Machine-learning estimates, not calculations

We ran ML-r2SCAN+rVV10 on I4/mmm Pa(101) on Pbcn MgNb2O6(110) (remark: this method failed a lab check: work of separation) and found that its W$_{sep}$ is 3.52 J/m^2.